Estimates from a network trained on simulations for real and hypothetical materials.

With ML-HSE06, we obtain for Ce on Bi's site in Bi2Zr2S7 [Fd-3m] (remark: further charges may be stable) a (+1/0) thermodynamic transition level above the valence band edge of 0.63 eV.

With ML-r2SCAN, we obtain for Mg6Rh5Pt [Immm] a predicted E_gap of 0.00 eV.

With ML-r2SCAN, we obtain for tetragonal RbGdIn3GaO8 [P-421m] a hole mass of 3.8 m_e.

Calculations on an Al0.6875In0.3125Sb/In0.625Al0.375As0.5Sb0.5 heterostructure on Al0.5625Ga0.4375Sb(001) with ML-HSE06 + SOC (remark: this method failed a lab check) yield a conduction-band edge of In0.625Al0.375As0.5Sb0.5 above that of In0.3125Al0.6875Sb of -0.72 eV.

With ML-r2SCAN, we obtain for RbYZrO4 [Pmmn] a shear modulus G of 37.7 GPa.

Calculations on rhombohedral Mg3MoO6 [R-3] with ML-r2SCAN+rVV10 yield a static dielectric constant ε_0 of 24.1.

With ML-r2SCAN, we obtain for triclinic LiMg4CuCl2O4 [P-1] a hole mass of 5.2 m_e.

With an ML model of the study of adsorption in HSE06+D4 (starting from r2SCAN's structures), we obtain for a (152)-oriented surface of orthorhombic MgSiAs [Imm2] an O adsorption energy (HSE06+D4) of -1.18 eV.

Calculations on trigonal Ta4Sb2SeS [P-3m1] with ML-r2SCAN yield a K_0 of 126 GPa.

Calculations on a β-In0.5Al0.5GaO3/β-Al0.25In0.25Ga1.5O3 heterostructure on β-Ga2O3(−201) with an ML model of a dielectric-dependent hybrid + SOC (remark: this method failed a lab check) yield a valence-band edge of β-Al0.5In0.5GaO3 above that of β-Al0.25In0.25Ga1.5O3 of 0.28 eV.

With ML-r2SCAN, we obtain for a (021)-oriented surface of orthorhombic CdZnO2 [Cmcm] (from the bulk band edges) an ionisation energy of 5.44 eV.

With ML-r2SCAN, we obtain for tetragonal Pd12PtRhAu2 [P4/mmm] a plasma energy ħω_p of 5.18 eV.

Calculations on MgCa2O3 [Pnma] with ML-r2SCAN (remark: without LO-TO splitting) yield a maximum zone-center phonon frequency (no LO-TO splitting) of 596 cm^-1.

Calculations on KTaO3/Ba0.5Sr0.5Hf0.25Ti0.75O3 on PbTiO3(001) with an ML model of a dielectric-dependent hybrid + SOC (remark: this method failed a lab check) yield a conduction-band edge of Ba0.5Sr0.5Hf0.25Ti0.75O3 above that of KTaO3 of -0.01 eV.

Calculations on a S-on-Bi antisite in monoclinic Bi2S3 [C2/m] (growth conditions giving the lowest defect formation energy) with ML-r2SCAN+rVV10 with HSE06 band edges (remark: further charges may be stable) yield an energy of defect formation with the Fermi level at the gap centre of 1.10 eV.

Calculations on monoclinic TaWGe4 [C2/m] with ML-r2SCAN yield a plasma energy ħω_p of 4.47 eV.

Calculations on orthorhombic Mg15Sc11Al2Zn6Pt18 [Cmmm] with ML-r2SCAN yield a plasma energy ħω_p of 3.21 eV.

Calculations on TiB2(0001)/BaMg2Sb2(10-11) with ML-r2SCAN+rVV10 (remark: this method failed a lab check) yield an ideal work of separation of 1.85 J m⁻².

Calculations on a Ge0.84375Si0.15625/Ge0.25Si0.75 heterostructure on InP(001) with ML-HSE06 + SOC (remark: this method failed a lab check) yield a valence-band edge of Si0.15625Ge0.84375 above that of Si0.75Ge0.25 of 0.33 eV.

Calculations on the (011) surface of Bi3TeS2 [Pmma] with ML-r2SCAN yield a work function of 4.27 eV.

Calculations on Cu3Fe on amorphous SiO2 with ML-r2SCAN (remark: a learned potential made the glass; this method failed a lab check) yield an effective metal work function of 4.09 eV.

With ML-r2SCAN, we obtain for PdBi2 on AlAs(001) an interfacial energy of 0.80 J m⁻².

With ML-r2SCAN with HSE06 band edges, we obtain for a vacant Te site in monoclinic Sc2(TeO3)2(TeO4) [P21/c] (remark: further charges may be stable) a (+1/0) thermodynamic transition level above the valence band edge of 1.55 eV.

With ML-r2SCAN, we obtain for the (01-12) surface of Sc2Fe3Rh [R-3m] a work function of 3.64 eV.

With ML-r2SCAN+rVV10, we obtain for melt-quenched amorphous Hf0.44Al0.26Zr0.22La0.08O1.83 (remark: a learned potential made the glass) a ΔE_form of -3.61 eV per atom.

With ML-r2SCAN+rVV10 with HSE06 band edges, we obtain for a substitutional Li impurity at the Zn site in cubic Zn3BeTe4 [P-43m] (growth conditions giving the lowest defect formation energy) (remark: further charges may be stable) an energy of defect formation with the Fermi level at the gap centre of -0.42 eV.

Calculations on zircon-structured YPO4(100) covered by Co(0001) with ML-r2SCAN+rVV10 with HSE06 band edges yield a Schottky barrier height for electrons of 3.66 eV.

With ML-HSE06 + SOC, we obtain for a Ga0.8125In0.1875As/Ge heterostructure on InAs(110) (remark: this method failed a lab check) a conduction-band edge of Ge above that of In0.1875Ga0.8125As of -0.04 eV.

Calculations on a (201)-oriented surface of monoclinic Hf4N5 [C2/m] with an ML model of the study of adsorption in HSE06+D4 (starting from r2SCAN's structures) yield a HSE06-D4 adsorption energy of CO of -1.24 eV.

With an ML model of the study of adsorption in HSE06 (starting from r2SCAN+rVV10's structures), we obtain for a (111)-oriented surface of tetragonal MoNiGe [P4/nmm] a HSE06 adsorption energy of O of -0.51 eV.

Calculations on fluorite-structured SrF2(111) covered by CuZn(110) with ML-r2SCAN+rVV10 (remark: this method failed a lab check) yield an ideal work of separation of 0.40 J m⁻².

Calculations on a neutral C vacancy in Ta2ZnC [P63/mmc] (C-rich) with ML-r2SCAN yield a formation energy E_f of 3.07 eV.